Estimated by a model fitted to DFT

zinc-blende GaAs, one Co atom in an interstitial position directly beside the Nb-on-Ga substitution | estimated HSE06 (remark: shallow levels aren't counted) | energy of the +3/+2 transition above the valence band top 0.02 eV
cubic diamond (C), complex of the B_C substitutional defect and the Pd-on-C substitution at nearest-neighbour separation | surrogate HSE06 (remark: shallow levels aren't counted) | 0/-1 level relative to the VBM 2.75 eV
monoclinic HfO2, Se on O's site next to interstitial N | ML-estimated HSE06 | fixed-charge binding energy for Se_O(+2) + N_i(+2) → Se_O–N_i(+4) -0.21 eV
B1 MgO, Ni_Mg substitutional defect paired with Al at a site normally held by Mg at nearest-neighbour distance | estimated HSE06 | binding energy when E_F lies at the conduction band's bottom 0.96 eV
α-Al2O3, Te at an O site beside Re in place of one Al atom | ML-HSE06 (remark: shallow levels aren't counted) | transition level for +1/0 relative to the VBM 4.71 eV
GaP, Co interstitial, q = +2, zinc-blende | ML-estimated r2SCAN | rate-limiting migration barrier 0.65 eV
wurtzite GaN, Mn_Ga-C_i pair | estimated HSE06 (remark: shallow levels aren't counted) | 0/-1 level, VBM-referenced 2.55 eV
ZnTe (F-43m), single Cl interstitial directly beside As substituting for Zn | ML-predicted HSE06 (remark: shallow levels aren't counted) | position of the +2/0 level above the VBM 0.19 eV
w-AlN, Sn replacing an Al atom paired with Y substituting for Al | ML-estimated HSE06 (remark: shallow levels aren't counted) | transition level above valence band (+1/-1) 4.37 eV
cubic In2O3, nearest-neighbor pair of a Be_i interstitial and Ba at an In site | surrogate HSE06 | binding energy at E_F = the host's own trapped hole's level 0.11 eV
4H-SiC (P63mc), single O interstitial with Li at an interstitial site as its nearest neighbour | ML-predicted HSE06 (remark: shallow levels aren't counted) | +1/-1 ionization level above the VBM 2.14 eV
rutile GeO2, missing oxygen atom paired with an extra, interstitial beryllium atom | estimated HSE06 | binding energy for all-neutral constituents 1.34 eV
c-Si, Pt replacing a Si atom next to a Co_i interstitial | estimated HSE06 | charge-neutral pair binding energy 1.24 eV
bulk hexagonal BN, N on B's site next to Zr on B's site | ML-estimated HSE06 (remark: shallow levels aren't counted) | transition level for +2/+1 relative to the VBM 0.72 eV
monoclinic ZrO2, C on Zr's site next to a vacancy of Zr | surrogate HSE06 | energy released by the reaction C_Zr(0) + v_Zr(-4) → C_Zr–v_Zr(-4) 1.61 eV
zinc-blende ZnS, Na on Zn's site next to interstitial Mn | ML-HSE06 (remark: shallow levels aren't counted) | E(0/-1) − E_VBM 3.11 eV
BAs, Ge_B with a neighbouring V_B in charge state 0, zinc-blende | ML-predicted HSE06 | long-range migration barrier 4.08 eV
C-type Y2O3, complex of substitutional Ca on the Y sublattice and a Fe interstitial | ML-estimated HSE06 | binding energy, neutral complex from neutral partners 3.72 eV
InGaZnO4 (P2/m), single Cr interstitial adjacent to substitutional Cd on the Zn site, an ordered alloy | estimated HSE06 | binding energy (attraction positive) for Cd_Zn(0) + Cr_i(0) → Cd_Zn–Cr_i(0) 0.24 eV
β-Ga2O3, C in interstitial configuration in the +2 charge state | surrogate r2SCAN | migration energy 1.14 eV
β-Si3N4, nearest-neighbour pair of substitutional Sr on the Si site and a single P atom replacing Si | surrogate HSE06 | E_B (neutral) 4.54 eV